Calculated results with some random noise added

Formula & Symmetry & Case & Functional & Remark & Trap level E$_t$ − E$_v$ (6+/4+) [eV] \\
\hline
o-hafnium dioxide & Pca2$_1$ & Ti–C complex (Ti$_{\mathrm{Hf}}$–C$_{\mathrm{O}}$) & approximate DFT-HSE06 & the host may rearrange around C_O–Ti_Hf(+6); C_O–Ti_Hf(+6) may not be converged; the host may rearrange around C_O–Ti_Hf(+4) & 2.27 \\